Machine-learning estimates, not calculations

We ran estimated r²SCAN+rVV10 on P6₃/mmc C(0001) deposited on P4/mmm CoPt(100) and found that its work of separation is 1.07 J/m^2. When I4̄2m NiSi₃P₄(100) deposited on Pna2₁ MgSiN₂(010) is calculated with estimated r²SCAN+rVV10, the work of separation is 1 J/m^2. When P6/mmm NbB₂(0001) deposited on I4/mcm Zr₂Ni(110) is calculated with estimated r²SCAN+rVV10, the work of separation is 6.28 J/m^2. When I4̄ Ni₃P(100) deposited on Pm3̄m SrMg(110) is calculated with estimated r²SCAN+rVV10, the work of separation is 2.45 J/m^2. When P6/mmm LaGa₂(0001) deposited on Fd3̄m YNi₂(111) is calculated with estimated r²SCAN+rVV10, the work of separation is 2.81 J/m^2. When Rh(001) on HfSi(210) (FeB structure) is calculated with estimated r²SCAN+rVV10 (remark: this method has passed no lab check, and failed one on pairs that react), the work of separation is 5.29 J/m^2. We ran estimated r²SCAN+rVV10 on Pb(111) on N-terminated MoN(112̄0) (remark: this method has passed no lab check, and failed one on pairs that react) and found that its work of separation is 0.76 J/m^2. When Fm3̄m Pd(111) deposited on Pnma IrSi(011) is calculated with estimated r²SCAN+rVV10, the work of separation is 3.69 J/m^2.